Q: What does ML-DFT (r2SCAN) give for monoclinic Zn₃Ir₂Mg₂ (space group C2/m)?
A: The C44 is 64.9 GPa.

Task: estimate the ML-DFT (r2SCAN) result for orthorhombic Mo₃Sc₂Ge₄ (space group Pnma).
Answer: C44 93.8 GPa

Task: estimate the ML-DFT (r2SCAN) result for orthorhombic BiYNi (space group Pmn2₁).
Answer: C44 45.2 GPa

Q: What does ML-r2SCAN+rVV10 give for orthorhombic MgBa₃S₄ (space group Cmmm)?
A: The C44 is 20.2 GPa.

Q: What does ML-r2SCAN+U and HSE06 give for MgNiAl4O8 (space group R3m)?
A: The C44 is 80.7 GPa.

Task: estimate the ML-DFT (r2SCAN) result for Th2Mg11Ti3Co6 (space group I-4).
Answer: C44 32.9 GPa

Q: What does ML-DFT (r2SCAN) give for Ca2Mg12Sn7 (space group P-3)?
A: The C44 is 29.2 GPa.

Task: estimate the ML-r2SCAN+rVV10 result for orthorhombic Hf₄NbSi₂Sn₂Se₆ (space group Cmcm).
Answer: C44 38.2 GPa